Estimated by a model fitted to DFT

Calculations on a substitutional Fe impurity at the Ga site next to a substitutional As impurity at the O site in monoclinic Ga2O3 with ML-estimated HSE06 yield a binding energy (positive if they attract) (As_O(-1) + Fe_Ga(0) → As_O–Fe_Ga(-1)) of 0.18 eV.
With ML-HSE06, we obtain for a K interstitial next to a substitutional Al impurity at the Ga site in AsGa a binding energy (positive if they attract) (Al_Ga(0) + K_i(+1) → Al_Ga–K_i(+1)) of 0.02 eV.
Calculations on In on Zr's site next to Mn on Zr's site in ZrSiO4 in I41/amd with surrogate HSE06 yield a binding energy (positive if they attract) (In_Zr(-1) + Mn_Zr(-2) → In_Zr–Mn_Zr(-3)) of -0.61 eV.
With ML-HSE06, we obtain for a substitutional Y impurity at the Zr site next to a substitutional Ti impurity at the Zr site in ordered Hf0.5Zr0.5O2 in Pc, #7 (ordered alloy structure) a binding energy (positive if they attract) (Ti_Zr(-1) + Y_Zr(-1) → Ti_Zr–Y_Zr(-2)) of -0.11 eV.
With surrogate HSE06, we obtain for a substitutional Zr impurity at the Ti site next to a substitutional Sr impurity at the Ti site in anatase (O2Ti) a binding energy (positive if they attract) (Sr_Ti(+2) + Zr_Ti(0) → Sr_Ti–Zr_Ti(+2)) of -0.08 eV.
Calculations on a Cd vacancy defect next to a substitutional O impurity at the Te site in CdTe with ML-estimated HSE06 yield a binding energy (positive if they attract) (O_Te(0) + v_Cd(-2) → O_Te–v_Cd(-2)) of 0.32 eV.
Calculations on a Li interstitial next to a Li interstitial in m-HfO2 with ML-predicted HSE06 yield a binding energy (positive if they attract) (Li_i(+1) + Li_i(+1) → Li_i–Li_i(+2)) of -0.1 eV.
Calculations on Br on N's site next to Fe on B's site in h-BN in P63/mmc with surrogate HSE06 yield a binding energy (positive if they attract) (Br_N(0) + Fe_B(-1) → Br_N–Fe_B(-1)) of 1.39 eV.
With ML-estimated HSE06, we obtain for Fe on Al's site next to Ga on Al's site in wurtzite AlN in P63mc a binding energy (positive if they attract) (Fe_Al(+1) + Ga_Al(0) → Fe_Al–Ga_Al(+1)) of 0 eV.
With estimated HSE06, we obtain for a Fe interstitial next to a substitutional B impurity at the Si site in low quartz (O2Si) a binding energy (positive if they attract) (between neutral defects) of 4.28 eV.
With ML-HSE06, we obtain for a substitutional Ga dopant next to a substitutional Ag dopant in Si a binding energy (positive if they attract) (Ag_Si(+1) + Ga_Si(-1) → Ag_Si–Ga_Si(0)) of 1.16 eV.
Calculations on an O vacancy defect next to a substitutional As impurity at the Al site in corundum (Al2O3) with ML-predicted HSE06 yield a binding energy (positive if they attract) (As_Al(-1) + v_O(0) → As_Al–v_O(-1)) of 2.3 eV.
With ML-HSE06, we obtain for a Fe interstitial next to a substitutional O impurity at the Sb site in GaSb a binding energy (positive if they attract) (O_Sb(0) + Fe_i(0) → O_Sb–Fe_i(0)) of 0.71 eV.
Calculations on a substitutional Sb impurity at the La site next to a substitutional Hf impurity at the La site in hexagonal La2O3 with estimated HSE06 yield a binding energy (positive if they attract) (Hf_La(+1) + Sb_La(0) → Hf_La–Sb_La(+1)) of 0.32 eV.
Calculations on a substitutional Te impurity at the As site next to a substitutional P impurity at the As site in AlAs with ML-estimated HSE06 yield a binding energy (positive if they attract) (P_As(0) + Te_As(+1) → P_As–Te_As(+1)) of 0.04 eV.
With ML-estimated HSE06, we obtain for a Li interstitial next to a substitutional Be impurity at the Zn site in OZn a binding energy (positive if they attract) (between neutral defects) of 0.21 eV.
Calculations on N on O's site next to Ti on La's site in rhombohedral LaAlO3 in R-3c with ML-predicted HSE06 yield a binding energy (positive if they attract) (N_O(-1) + Ti_La(0) → N_O–Ti_La(-1)) of 0.38 eV.
Calculations on a substitutional Zn impurity at the Si site next to a substitutional Be impurity at the Si site in 4H-CSi with ML-HSE06 yield a binding energy (positive if they attract) (Be_Si(-1) + Zn_Si(0) → Be_Si–Zn_Si(-1)) of 0.42 eV.
With ML-estimated HSE06, we obtain for a N interstitial next to a substitutional Sn impurity at the Ge site in zinc blende Si0.5Ge0.5 (ordered alloy structure) a binding energy (positive if they attract) (Sn_Ge(0) + N_i(+1) → Sn_Ge–N_i(+1)) of 0.19 eV.
Calculations on Sc on Ga's site next to interstitial Mn in InGaZnO4 in P2/m (an ordered alloy) with surrogate HSE06 yield a binding energy (positive if they attract) (Fermi level at the valence band's top) of 0.03 eV.
With ML-estimated HSE06, we obtain for Re on Mo's site next to interstitial Mo in 2H-MoS2 in P63/mmc a binding energy (positive if they attract) (between neutral defects) of 0.73 eV.
Calculations on a Cr interstitial next to a substitutional In impurity at the Ga site in GaN with estimated HSE06 yield a binding energy (positive if they attract) (In_Ga(0) + Cr_i(0) → In_Ga–Cr_i(0)) of 0.13 eV.
With ML-estimated HSE06, we obtain for a substitutional Ge impurity at the W site next to a substitutional Be impurity at the W site in 2H-Se2W a binding energy (positive if they attract) (Fermi level at the valence band's top) of 0.38 eV.
Calculations on a substitutional Si impurity at the O site next to a substitutional Ca impurity at the In site in bixbyite In2O3 with ML-HSE06 yield a binding energy (positive if they attract) (Ca_In(-1) + Si_O(+2) → Ca_In–Si_O(+1)) of 1.43 eV.